Surrogate-model predictions

formula  theory  remark  result
film of cubic Laves phase LuIr2(110) on cubic ScSe(100)  ML-estimated r2SCAN+rVV10  -  interface separation energy 3 J/m2
film of MAX-phase V2GaC(0001) on hexagonal ZrNi3(10-10)  ML-estimated r2SCAN+rVV10  -  interface separation energy 5.2 J/m2
Cmc21 WP2(010) on P4/mmm CuAu(110)  ML-estimated r2SCAN+rVV10  -  interface separation energy 1.97 J/m2
P-4m2 Ga2AsP(112) [zincblende (110)] on F-43m ZnSe(110)  ML-estimated r2SCAN+rVV10  -  interface separation energy 1.44 J/m2
Pm-3m ZrRh3(110) on Fm-3m ErSb(100)  ML-estimated r2SCAN+rVV10  -  interface separation energy 2.95 J/m2
film of tetragonal TaTe4(100) on AlB2-type ThNi2(0001)  ML-estimated r2SCAN+rVV10  -  interface separation energy 1.84 J/m2
film of body-centered cubic Ra(110) on monoclinic V2O5(001)  ML-estimated r2SCAN+rVV10  this method failed a lab check: work of separation  interface separation energy 3.43 J/m2
Fm-3m TiN(100) on Fm-3m K2SnCl6(100)  ML-estimated r2SCAN+rVV10  this method failed a lab check: work of separation  interface separation energy 0.28 J/m2
film of tetragonal TiGa3(001) on orthorhombic AlGaN2(100) [wurtzite (11-20)]  ML-estimated r2SCAN+rVV10  this method failed a lab check: work of separation  interface separation energy 2.89 J/m2
film of rhombohedral RbLaSe2(0001) on monoclinic In2Ge2O7(010)  ML-estimated r2SCAN+rVV10  -  interface separation energy 0.59 J/m2
Pm-3m MgAg(110) on Fm-3m CaF2(110)  ML-estimated r2SCAN+rVV10  this method failed a lab check: work of separation  interface separation energy 0.7 J/m2
Mo(110) bonded to PdSi(011) (MnP type)  ML-estimated r2SCAN+rVV10  this method has passed no lab check, and failed one on pairs that react  work of interfacial separation per unit area 3.78 J/m2
film of B2 ThTe(100) on tetragonal BiOI(001)  ML-estimated r2SCAN+rVV10  this method failed a lab check: work of separation  interface separation energy 1.45 J/m2
P6/mmm MgB2(10-10) on P41212 TeO2(100)  ML-estimated r2SCAN+rVV10  this method failed a lab check: work of separation  interface separation energy 1.88 J/m2
film of rhombohedral PdCoO2(0001) on orthorhombic CaTiO3(001)  ML-estimated r2SCAN+rVV10  this method failed a lab check: work of separation  interface separation energy 1.9 J/m2
film of hexagonal TaB2(10-11) on cubic SrSe(100)  ML-estimated r2SCAN+rVV10  this method failed a lab check: work of separation  interface separation energy 1.1 J/m2
film of orthorhombic Sr3Sn2O7(100) on tetragonal SrS2(112)  ML-estimated r2SCAN+rVV10  -  interface separation energy 0.76 J/m2
film of cubic LaPd3(110) on orthorhombic WTe2(001)  ML-estimated r2SCAN+rVV10  -  interface separation energy 1.34 J/m2
film of cubic YB12(100) on rhombohedral CaCN2(01-12)  ML-estimated r2SCAN+rVV10  this method failed a lab check: work of separation  interface separation energy 1 J/m2
film of CrSi2-type TaGe2(0001) on orthorhombic Pd2B(101)  ML-estimated r2SCAN+rVV10  -  interface separation energy 2.76 J/m2
film of tetragonal Pt2Si(101) on rhombohedral PtTe(0001)  ML-estimated r2SCAN+rVV10  -  interface separation energy 1.85 J/m2
film of face-centered cubic Pd(111) on trigonal CaMg2Bi2(0001)  ML-estimated r2SCAN+rVV10  this method failed a lab check: work of separation  interface separation energy 2.22 J/m2
film of hexagonal Tm(0001) on D8m W5Si3(101)  ML-estimated r2SCAN+rVV10  -  interface separation energy 3.78 J/m2
film of C49 ZrSi2(021) on hexagonal Hf(0001)  ML-estimated r2SCAN+rVV10  -  interface separation energy 3.81 J/m2